cadmium beryllium oxide (Cd2BeO3) [Pmc21, #26] was studied in ML-hybrid DFT (HSE06), where its predicted band gap equals 1.94 eV.

Within ML-hybrid DFT (HSE06), calcium lutetium niobium oxide (Ca2LuNbO6) [P21/c, #14] is found to have a predicted band gap of 4.97 eV.

Within ML-hybrid DFT (HSE06), lutetium bismuth manganese arsenide (LuBiMn2As6) [R-3, #148] is found to have a predicted band gap of 0.00 eV.

cesium chromium manganese fluoride (Cs2CrMnF8) [Cmmm, #65] was studied in ML-hybrid DFT (HSE06), where its predicted band gap equals 3.73 eV.